# ML estimates for possibly hypothetical materials

compound	space group	method	lowest plasma frequency [eV]
Ru6Cu3Sb8	P-6	ML-r2SCAN	1.24
SrZn2SnMg	I4mm	ML-r2SCAN	3.85
Co₁₀NiHg₁₂O	P2/m	ML-r2SCAN	2.45
Y5Pd2Ga	I4/mcm	ML-r2SCAN	1.98